Surrogate-model predictions

According to surrogate r2SCAN+rVV10, Ca (100) [Fm-3m]/NiSb2 (010) [Pnnm] has a work of separation of 2.5 J/m².

According to surrogate r2SCAN+rVV10, ZrMo2 (111) [Fd-3m]/NdSb (100) [Fm-3m] has a work of separation of 2.6 J/m².